{"compound": "Y2CdNi4P4", "space_group": "Cmmm", "method": "ML-r2SCAN", "remark": "without LO-TO splitting", "highest zone-center phonon [cm-1]": 404}
{"compound": "Ta2C on β-Ga2O3(-201)", "method": "ML-r2SCAN", "interface energy [J/m²]": -1.13}
{"compound": "LiNb3O8", "space_group": "C2/c", "method": "ML-r2SCAN+rVV10", "formation energy [eV/atom]": -2.91}
{"compound": "film of cubic TaIr₃(111) on cubic ErAuSn(110)", "method": "ML-r2SCAN+rVV10 with HSE06 band edges", "remark": "this method failed a lab check; 4f levels left out", "electron barrier [eV]": 0.10}
{"compound": "amorphous As88Sr12 oxynitride with 23% N", "method": "an ML model of a learned potential", "density [g/cm³]": 4.07}
{"compound": "Pb₄Sn₇MnO₁₂", "space_group": "Cm, #8", "system": "interstitial oxygen, at the defect's most favorable μ limit", "method": "ML-r2SCAN with HSE06 band edges", "remark": "further charges may be stable", "formation energy with Fermi level in mid gap [eV]": 0.74}
{"compound": "Hg0.5Cd0.5Te/Zn0.375Mg0.625Te on CdTe(001)", "method": "ML-HSE06+SOC", "remark": "this method failed a lab check", "electron barrier from the first layer into the second [eV]": 1.31}
{"compound": "cubic GaAs(110)/SiC(110) [F4̄3m] junction", "method": "ML-r2SCAN+rVV10", "remark": "this method failed a lab check", "work of separation [J/m²]": 1.92}
{"compound": "MgBaLi₂AsP", "space_group": "P3m1, #156", "method": "ML-r2SCAN", "electron effective mass [m_e]": 0.46}
{"compound": "HgAl2(P2O7)2", "space_group": "P-1", "method": "ML-r2SCAN+U", "predicted band gap [eV]": 3.71}
{"compound": "Ca5Mg4Zn", "space_group": "C2/m", "system": "(001) surface", "method": "ML-r2SCAN", "work function [eV]": 2.95}
{"compound": "a-Si₄₇As₁₆Se₃₇ (at.%)", "method": "ML-r2SCAN+rVV10", "remark": "a learned potential made the glass", "formation energy [eV/atom]": -0.15}
{"compound": "magnesium cobaltite (MgCo₂O₄)", "space_group": "Pnma, #62", "method": "ML-HSE06", "predicted band gap [eV]": 3.70}
{"compound": "Ba₂TeSO₈", "space_group": "Cmm2, #35", "system": "lithium at the barium position", "method": "ML-HSE06", "remark": "further charges may be stable", "transition level above valence band (0/-1) [eV]": 0.91}
{"compound": "MgCaBaP₂", "space_group": "Cmc2₁, #36", "method": "ML-r2SCAN+rVV10", "predicted band gap [eV]": 1.15}
{"compound": "TaZnIn5Au8", "space_group": "I4/mmm", "system": "(001) surface", "method": "ML-r2SCAN", "work function [eV]": 4.28}
{"compound": "Hf6ScH2IrN4", "space_group": "I222", "method": "ML-PBEsol", "bulk modulus [GPa]": 212}
{"compound": "ZrTeS₄", "space_group": "C2/m, #12", "method": "ML-HSE06", "predicted band gap [eV]": 1.35}
{"compound": "Mo₂PdOs₂Ce", "space_group": "Cmmm, #65", "method": "ML-r2SCAN", "predicted band gap [eV]": 0.00}
{"compound": "MgGe7", "space_group": "P-43m", "system": "(110) surface", "method": "ML-r2SCAN", "surface energy [J/m2]": 0.91}
{"compound": "Sc3FeGa3Sn2", "space_group": "P-62m", "method": "ML-r2SCAN", "plasma frequency [eV]": 1.25}
{"compound": "La₈Si₃Ag₄S", "space_group": "R3̄m, #166", "method": "ML-r2SCAN+rVV10", "plasma frequency [eV]": 1.91}
{"compound": "Na2AlInH16N8", "space_group": "P4/n", "system": "(001) surface, from the bulk band edges", "method": "ML-r2SCAN+rVV10", "ionization potential [eV]": 4.71}
{"compound": "HgMg4Te4Se", "space_group": "Imm2", "system": "N on Se's site", "method": "ML-HSE06", "remark": "further charges may be stable", "transition level above valence band (0/-1) [eV]": 0.24}